CuRh3Si4Y2 (P-4m2) by ML-r²SCAN -> shear modulus 47.3 GPa
GeSn2(112) surface (I4/mcm) by ML-r²SCAN -> work function 4.29 eV
KSbH2Cl8 (P-1), interstitial H by ML-HSE06 (remark: further charges may be stable) -> transition level above valence band (0/-1) 2.64 eV
CsYbTiGaSe6 (Cmcm) by ML-r²SCAN -> energy of formation -1.27 eV per atom
HfO4Tl4(114) surface (I-4) by ML-r2SCAN+rVV10 -> surface energy 0.36 J/m²
Ga3Ge12Mg2SiTi6 (P21/m) by ML-r2SCAN+rVV10 -> shear modulus 72 GPa
Mo2NaO8Sc (I-4) by ML-r2SCAN+rVV10 -> predicted band gap 3.15 eV
Ca12ZnAg3P9I9Br2 (R3m) by ML-r²SCAN -> bulk modulus 29.4 GPa
BaTiO3/K0.5Na0.5SbO3 heterojunction on a (001) KTa0.5Sb0.5O3 substrate by an ML model of a dielectric-dependent hybrid+SOC (remark: this method failed a lab check) -> hole barrier from the first layer into the second 0.74 eV
KLaTe2 (R-3m), V on La's site by ML-HSE06 (remark: further charges may be stable) -> transition level above valence band (+1/0) 0.13 eV
Ga2SnO4F2 (Pnma), F vacancy by ML-r2SCAN with HSE06 band edges (remark: further charges may be stable) -> transition level above valence band (0/-1) 3.95 eV
crystalline LaTc/HfO2 interface, with 4.5 O/nm² at the interface by ML-r²SCAN (remark: a learned potential made the glass; this method failed a lab check) -> effective work function 3.35 eV
β-AlIn0.25Ga0.75O3/β-Al0.25In0.25Ga1.5O3 heterojunction on a (010) β-AlIn0.25Ga0.75O3 substrate by an ML model of a dielectric-dependent hybrid+SOC (remark: this method failed a lab check) -> hole barrier from the first layer into the second -0.10 eV
I4/mmm Sr3Ti2O7(001) on P2/c InTaO4(010) by ML-r2SCAN+rVV10 with HSE06 band edges -> valence offset (film less substrate) 0.75 eV
AlCuTe4Zn2 (I-42m), Pa replacing Al by an ML model of the study of a defect (r2SCAN, against HSE06's band edges) (remark: further charges may be stable) -> defect's formation energy in mid-gap, under the growth that favours it 2.08 eV
GaGeTe glass (atomic ratio Ga:Ge:Te = 8:30:62) by ML-r2SCAN with HSE06's shift (remark: a learned potential made the glass; this method failed a lab check) -> predicted Tauc gap 0.51 eV